# A fitted model's guesses for possibly hypothetical materials

Q: What does ML-r2SCAN give for La3RhGa (C2/m)?
A: The electron-phonon resistivity at 300 K is 189 μΩ cm.

Task: estimate the ML-r2SCAN result for Zr3Cd2O (C2/m).
Answer: electron-phonon resistivity at 300 K 85 μΩ cm

Q: What does ML-r2SCAN give for Pa3TaNb5 (P-62m)?
A: The electron-phonon resistivity at 300 K is 65 μΩ cm.

Q: What does ML-r2SCAN give for La6Y3Hf8AlAg9 (P4/nmm)?
A: The electron-phonon resistivity at 300 K is 80 μΩ cm.